Estimated by a model fitted to DFT

According to ML-r2SCAN, the +3 state of the Mn interstitial in SiC (4H) has a migration energy of 2.9 eV.